Surrogate-model predictions

When the dititanium oxide (01-11)/AlGaN2(100) [wurtzite (11-20)] interface is calculated with ML-predicted r2SCAN+rVV10 (remark: this method failed a lab check: work of separation), the work per unit area to separate the interface into two free surfaces is 2.6 J m⁻².
We ran ML-predicted r2SCAN+rVV10 on the zirconium monotelluride (11-20)/rhodium(111) interface and found that its work per unit area to separate the interface into two free surfaces is 3 J m⁻².
We ran ML-predicted r2SCAN+rVV10 on N-terminated ditantalum nitride (11−21) with a lithium(110) overlayer (remark: this method has passed no lab check, and failed one on pairs that react) and found that its reversible work per unit area to separate the interface into two free surfaces is 2.1 J m⁻².
We ran ML-predicted r2SCAN+rVV10 on the ZrPtGe(100)/rhombohedral lanthanum aluminate (10-14) interface (remark: this method failed a lab check: work of separation) and found that its work per unit area to separate the interface into two free surfaces is 2.1 J m⁻².
When yttrium orthoaluminate (010) with a lead(111) overlayer is calculated with ML-predicted r2SCAN+rVV10 (remark: this method failed a lab check: a work of adhesion's change between two substrates), the reversible work per unit area to separate the interface into two free surfaces is 1.1 J m⁻².
We ran ML-predicted r2SCAN+rVV10 on Y(0001) on LaAlO3(11−20) (rhombohedral perovskite structure) (remark: this method failed a lab check: a work of adhesion's change between two substrates) and found that its reversible work per unit area to separate the interface into two free surfaces is 2.3 J m⁻².
When I-42d CuInTe2(110) on F-43m NbRuSb(110) is calculated with ML-predicted r2SCAN+rVV10, the work per unit area to separate the interface into two free surfaces is 2 J m⁻².
We ran ML-predicted r2SCAN+rVV10 on the YGe(010)/Zr2Ni(101) interface and found that its work per unit area to separate the interface into two free surfaces is 2.6 J m⁻².
We ran ML-predicted r2SCAN+rVV10 on Fm-3m CoSi2(110) on Cmcm NiB(111) and found that its work per unit area to separate the interface into two free surfaces is 3.4 J m⁻².
We ran ML-predicted r2SCAN+rVV10 on the AgLaOS(001)/zirconium silicate (110) interface and found that its work per unit area to separate the interface into two free surfaces is 0.6 J m⁻².
We ran ML-predicted r2SCAN+rVV10 on the yttrium sesquicarbide (110)/CoPt(101) interface and found that its work per unit area to separate the interface into two free surfaces is 2.8 J m⁻².
When Fm-3m Pt(100) on Cmcm LaRh(001) is calculated with ML-predicted r2SCAN+rVV10, the work per unit area to separate the interface into two free surfaces is 4.1 J m⁻².